Estimated by a model fitted to DFT

When Fd-3m ZnAl2O4(100) on Pm-3m KMgH3(100) is calculated with ML-estimated r2SCAN+rVV10, the separation work is 1.5 J/m^2.